Estimates, from a fitted model

For each compound: ML-estimated band gap energy [eV]; ML-estimated Debye temperature [K]; ML-estimated ΔH_f [eV/atom]; ML-estimated average atomic volume [Å³ per atom]; ML-estimated thermal conductivity λ [W/(m K)]
BaHg3S4: 1.87, 170, -0.78, 26.2, 0.479
GaNa3O5Si: 5.17, 480, -2.50, 12.72, 2.77
Cs6Se7Si2: 2.95, 130, -1.28, 38.1, 0.58
Ga2.01Ni0.98O4: 3.80, 540, -2.02, 10.16, 6.2
Ge0.001Pb0.999Se: 0.23, 160, -0.50, 28.7, 1.79
Ba3.3Sr0.7InAgSe6: 2.20, 200, -1.67, 29.9, 0.50
CsGeAs0.06P0.94O5: 5.48, 380, -2.35, 15.48, 2.00
Na2Sb2PO7: 3.92, 310, -2.04, 14.42, 1.50